All results below come from a machine-learned surrogate that estimates what the named method would give; none is a calculation or measurement. Some random noise has been added.

For a film of CuAu(101) on tugarinovite-type MoO2(-101) with S at a dose of 9.2e14 cm^-2 at the interface (remark: this method has passed no lab check, and failed one on pairs that react), the impurity-modified work of separation expected from surrogate r2SCAN+rVV10 is 0.6 J/m².
For In(101) deposited over B at a dose of 9.3e14 cm^-2 on TeO2(101) (paratellurite structure) (remark: not checked against measurements), surrogate r2SCAN gives the relaxed separation work (lower of the values for leaving the impurity on the film or on the substrate) as about 0.4 J/m².
Property: film-substrate work of separation (including relaxation, with the impurity remaining on the surface where it is more stable); system: a film of Pt(111) on fluorite-type SrF2(110) with O at 4.3 atoms per nm² at the interface (remark: this method failed a lab check: a work of adhesion's change between two substrates); surrogate r2SCAN+rVV10 value: about 0.59 J/m2.
If you need the relaxed work of separation (impurity left on the energetically preferred surface) for the Cu(001)/rock salt-type TaN(110) stack with 1.2e15 B atoms per square centimetre between the layers (remark: this method has passed no lab check, and failed one on pairs that react), surrogate r2SCAN+rVV10 gives about 3.48 J/m2.
Modelling the RuAl(110)-on-YAlO3(100) (orthorhombic perovskite structure) interface carrying 10.5 atoms/nm² of F (remark: not checked against measurements) with surrogate r2SCAN, one finds that the interfacial work of separation is about 1.13 J/m2.
Question: For the Sn(100)/tetragonal zirconia-type ZrO2(001) boundary decorated with Cl at a coverage of 0.75 ML (remark: not checked against measurements), what is the relaxed adhesion energy (work per area to split the interface, minimized over which surface keeps the impurity) in surrogate r2SCAN? Answer: 0.3 J/m².
